Machine-learning estimates, not calculations

{"compound": "monoclinic HfO2", "system": "complex of a Be_Hf substitution and substitutional La on the Hf sublattice", "method": "ML-HSE06", "pair binding energy for a Fermi level at the host's own trapped hole's level [eV]": 1.31}
{"compound": "4H-SiC", "system": "N at a site normally held by C next to the Cl-on-Si substitution", "method": "ML-estimated HSE06", "remark": "shallow levels aren't counted", "thermodynamic charge transition level (-1/-2) from the valence band [eV]": 3.11}
{"compound": "β-Si3N4", "system": "In_int in charge state +3", "method": "ML-estimated HSE06", "migration barrier [eV]": 0.15}
{"compound": "alpha-Al2O3", "system": "1NN complex of a single C atom replacing O with In occupying one Al site", "method": "ML-HSE06", "binding energy of the complex formed via C_O(-2) + In_Al(0) → C_O–In_Al(-2) [eV]": 0.79}
{"compound": "α-quartz SiO2", "system": "complex of substitutional Cd on the Si site and a single Zr atom replacing Si at nearest-neighbour separation", "method": "ML-predicted HSE06", "remark": "shallow levels aren't counted", "transition level below conduction band (-1/-2) [eV]": 4.58}
{"compound": "GaN", "space_group": "P63mc", "system": "interstitial Co atoms, q = 0, wurtzite", "method": "surrogate r2SCAN", "activation energy for migration [eV]": 0.66}
{"compound": "Hf0.5Zr0.5O2 in hafnia's polar orthorhombic form, with Hf and Zr in alternate (001) planes", "system": "Zr vacancy beside an Y_Hf substitution", "method": "surrogate HSE06", "remark": "shallow levels aren't counted", "transition level above valence band (-2/-3) [eV]": 1.91}
{"compound": "zinc-blende GaAs", "system": "complex of an arsenic atom occupying a gallium site and an iron atom at an interstitial site", "method": "ML-predicted HSE06", "binding energy of the neutral pair [eV]": 0.52}
{"compound": "germanium", "system": "Sb on the Ge sublattice as a nearest neighbour of a single Na interstitial", "method": "estimated HSE06", "stabilization energy of the pair in Sb_Ge(+1) + Na_i(+1) → Sb_Ge–Na_i(+2) [eV]": -0.29}
{"compound": "In2O3", "space_group": "Ia-3", "system": "interstitial C diffusion, bixbyite, charge +2", "method": "ML-r2SCAN", "activation energy for migration [eV]": 1.58}
{"compound": "quartz-type GeO2", "system": "Ca on Ge's site next to a vacancy of Ge", "method": "ML-estimated HSE06", "remark": "shallow levels aren't counted", "0/-1 level, VBM-referenced [eV]": 2.86}
{"compound": "rock-salt MgO", "system": "Ca_Mg substitutional defect paired with the Zr_Mg substitutional defect at nearest-neighbour distance", "method": "ML-estimated HSE06", "E_B (neutral) [eV]": 0.18}
{"compound": "ZnSe", "system": "interstitial Y with charge +3, zinc-blende", "method": "ML-r2SCAN", "energy barrier for diffusion (excluding formation) [eV]": 1.42}
{"compound": "diamond cubic Si", "space_group": "Fd-3m", "system": "C_i-Co_i complex", "method": "surrogate HSE06", "binding energy (positive if they attract) (between neutral defects) [eV]": 1.56}
{"compound": "bulk 2H-MoS2", "system": "Si on S's site next to Ta on Mo's site", "method": "ML-estimated HSE06", "remark": "shallow levels aren't counted", "transition level for 0/-1 relative to the VBM [eV]": 0.37}
{"compound": "zinc-blende GaP", "system": "C on the Ga sublattice paired with the N-on-P substitution at nearest-neighbour distance", "method": "ML-predicted HSE06", "binding energy (positive if they attract) (between neutral defects) [eV]": 0.56}